# Approximate values from a learned model for possibly hypothetical materials (not simulated directly)

## Zr5Al3C (10-10) [P63/mcm]/MoS2 (0001) [R3m] Schottky contact
ML-r²SCAN+rVV10 with HSE06 band edges results
remark: this method failed a lab check
electron barrier height: 0.56 eV